Machine-learning estimates, not calculations

{"formula": "zinc-blende InP", "sg": "F-43m", "case": "nearest-neighbor pair of a S atom occupying a P site and La in place of one In atom", "xc": "estimated HSE06", "binding energy (positive if they attract) (La_In(0) + S_P(+1) → La_In–S_P(+1)) [eV]": 0.15}
{"formula": "A-type La2O3", "case": "P at a site normally held by La and the O_i defect on neighbouring sites", "xc": "estimated HSE06", "remark": "shallow levels aren't counted", "(+2/0) level measured from the valence band maximum [eV]": 1.57}
{"formula": "α-quartz SiO2", "case": "interstitial H atom carrying total charge -1", "xc": "surrogate r2SCAN", "migration energy [eV]": 0.75}
{"formula": "θ-Al2O3", "case": "C on O's site next to Hf on Al's site", "xc": "ML-predicted HSE06", "remark": "shallow levels aren't counted", "E(+5/+4) − E_VBM [eV]": 0.68}